Al1 O5 Rh1 Zr1 [#29], temperature: 300 K by ML-r2SCAN+U => lattice contribution to the thermal conductivity with 100 nm grains 5.5 W/m·K
Ca1 Co1 In6 [#123] by ML-r2SCAN meta-GGA => Debye temperature (ΘD) 215 K